# Machine-learning estimates for possibly hypothetical materials (not first-principles results)

We ran ML-r2SCAN on the (0001) surface of Nb10As6C (P-31m) and found that its vacuum work function is 3.7 eV.

We ran ML-r²SCAN+rVV10 with HSE06 band edges on ScN(001) covered by Al(111) and found that its Φ_Bn is -0.4 eV.

When the ordered ZrW₀.₇₅Mo₁.₂₅(112̄3) surface (P6̄m2) is calculated with ML-RPBE, the RPBE ΔE_ads(*H) is -0.9 eV.

When Ba₃Sc₂P₄ (I4₁/acd) is calculated with ML-r2SCAN, the r2SCAN high-frequency relative permittivity is 7.8.

We ran ML-r2SCAN on the (20-1) surface of Ba2Ag2Ga (C2/m) and found that its vacuum work function is 2.2 eV.

When (Gd,Lu)O_x-inserted amorphous SiO₂/HfO₂ at a cation dose of 10.9×10¹⁴ cm⁻² (50% Gd, 50% Lu) is calculated with ML-r2SCAN (remark: a learned potential made the glass; this method failed a lab check; the HfO2 is largely crystalline), the threshold voltage shift is -0.35 V.

We ran ML-DD-RSH-CAM on Al_Be in Be₃CdS₄ (P4̄3m) (remark: further charges may be stable) and found that its (+/0) donor level above the valence band is 4.3 eV.

When Ti₀.₂₁Ge₀.₂₇As₀.₁Se₀.₄₂ glass is calculated with ML-r²SCAN+rVV10 (remark: a learned potential made the glass), the mass density ρ_m is 4.7 g/cm³.

We ran ML-HSE06 on K₂PuO₂(NiO₄)₂ (C2/m) and found that its predicted band gap E_g is 2.3 eV.

We ran ML-GW (G₀W₀@r²SCAN) on La2AgCuO2Te2 (P21/c) and found that its predicted band gap E_g is 2.3 eV.

We ran ML-r2SCAN on the HfAl₂Co₄Ge₄Mo₂(101) surface (P4̄m2) and found that its vacuum work function is 4.5 eV.

When BaWO₄ (I4₁/a) is calculated with ML-r2SCAN, the average linear thermal expansivity at T = 300 K is 11 ×10⁻⁶ K⁻¹.

When Mg₀.₄₈Bi₀.₄₃Zr₀.₀₉O₁.₃₀₅ glass is calculated with ML-r²SCAN with HSE06's shift (remark: a learned potential made the glass; this method failed a lab check), the predicted Tauc band gap is 3.4 eV.

When Cs₉Sr₂MgCd₆Cl₂₇ (P2₁) is calculated with ML-r²SCAN+rVV10, the average electron effective mass is 0.5 m0.

When V₂O₅(001) covered by Ru(0001) is calculated with ML-r²SCAN+rVV10 with HSE06 band edges, the Φ_Bn is 0.5 eV.

We ran ML-r²SCAN on a learned potential's paths on V_N migration in W₃N₂ (R3̄m) (path: the easiest) and found that its activation energy for migration is 2.7 eV.

We ran ML-r2SCAN on a-SiO₂ with a Pt₃Bi overlayer (remark: a learned potential made the glass; this method failed a lab check) and found that its effective work function is 4.1 eV.

When the Al(110) [Fm3̄m]/PbTe(111) [Fm3̄m] interface is calculated with ML-r²SCAN+rVV10 with HSE06 band edges (remark: this method failed a lab check), the Φ_Bn is -0.3 eV.

When Zn₀.₅₄Al₀.₂₅Si₀.₁₃Zr₀.₀₈O₁.₃₃₅ glass is calculated with ML-r²SCAN+rVV10 (remark: a learned potential made the glass), the formation energy is -2.4 eV/atom.

When Y₂MgSe₄ spinel is calculated with ML-r2SCAN, the K_0 is 56 GPa.

We ran ML-r²SCAN with HSE06 band edges on Se_Te in Cu₃TaTe₄ (Fmm2) (in the growth that favours it most) (remark: further charges may be stable) and found that its formation energy (E_F = E_g/2) is 0.1 eV.

We ran ML-vdW-DF-cx on KBaYWO₆ (P4₂/mmc) and found that its predicted band gap E_g is 2.4 eV.

When Na₈Nb₂Se (Immm) is calculated with ML-HSE06, the predicted band gap E_g is 0.0 eV.

We ran ML-r²SCAN+rVV10 on the Hf₂GaTe₂ homobilayer (remark: this method failed a lab check) and found that its interfacial work of separation is 0.36 J m⁻².

When a Bi₂Te₂S(0001) [R3̄m]/Si(110) [Fd3̄m] stack, coincidence cell 2 is calculated with ML-r²SCAN+rVV10 with HSE06 band edges, the valence-band offset (Bi₂Te₂S minus Si) is -0.2 eV.

We ran ML-r²SCAN+rVV10 with HSE06 band edges on I-42d CuInSe2(101) on I-42d CuGaS2(110) and found that its valence-band offset (CuInSe₂ minus CuGaS₂) is 0.3 eV.

We ran ML-r²SCAN+rVV10 on a learned potential's paths on V_Cs migration in CsMn₅Br₁₁ (C2/m) (ion charge: 1, path: the easiest) and found that its activation energy for migration is 0.8 eV.

We ran ML-r2SCAN on Fr₃Rb₂H₅ (Pm3̄m) and found that its average electron effective mass is 0.4 m0.

We ran ML-r²SCAN with HSE06 band edges on F_O in CuScO₂ (P6₃/mmc) (remark: further charges may be stable) and found that its acceptor ionization energy (0/-) is 2.8 eV.

When V_O migration in P₂O₅ (P2₁/m) (ion charge: -2, path: the easiest) is calculated with ML-r²SCAN+rVV10 on a learned potential's paths, the activation energy for migration is 0.9 eV.

We ran an ML model of the study of a defect (r²SCAN, against HSE06's band edges) on interstitial Be in Fe3InO6 (R-3) (remark: further charges may be stable) and found that its formation energy of the defect with the Fermi level at mid-gap, under growth conditions that favour it is 0.6 eV.

When Nb₃Te on a β-Ga₂O₃(010) substrate is calculated with ML-r²SCAN with HSE06 band edges (remark: this method failed a lab check), the Φ_Bn is 0.3 eV.